These calculated values have been blurred a little, so none is exact

Al on the Ge site next to a Ga atom occupying a Ge site in germanium was studied in approximate HSE06 (remark: Al_Ge–Ga_Ge(-1) may not be converged), where its -1/-2 charge-state transition energy above the VBM equals 0.49 eV.